# Predictions of a model fitted to DFT for materials that may not exist (not simulated directly)

## MoIr/Cd<sub>2</sub>SeTe(001) interface
ML-r²SCAN with HSE06 band edges results
remark: this method failed a lab check
n-type Schottky barrier height: 0.18 eV

## Nb<sub>5</sub>Te<sub>4</sub>/CdTe(110) interface
ML-r²SCAN with HSE06 band edges results
remark: this method failed a lab check
n-type Schottky barrier height: 0.37 eV

## VNi<sub>2</sub>/AlGaN<sub>2</sub>(0001) interface
ML-r²SCAN with HSE06 band edges results
remark: this method failed a lab check
n-type Schottky barrier height: 1.58 eV

## ErSb/O-terminated diamond(110) interface
ML-r²SCAN with HSE06 band edges results
remark: this method failed a lab check; 4f levels left out
n-type Schottky barrier height: 3.20 eV

## PdGe/InP(001) interface
ML-r²SCAN with HSE06 band edges results
remark: this method failed a lab check
n-type Schottky barrier height: 0.44 eV

## Yb<sub>3</sub>Ge<sub>5</sub>/diamond(111) interface
ML-r²SCAN with HSE06 band edges results
remark: this method failed a lab check
n-type Schottky barrier height: 4.17 eV

## Hf<sub>2</sub>Si/3C-SiC(001) interface
ML-r²SCAN with HSE06 band edges results
remark: this method failed a lab check
n-type Schottky barrier height: 0.43 eV

## TiPt<sub>3</sub>/β-Ga<sub>2</sub>O<sub>3</sub>(100) interface
ML-r²SCAN with HSE06 band edges results
remark: this method failed a lab check
n-type Schottky barrier height: 0.64 eV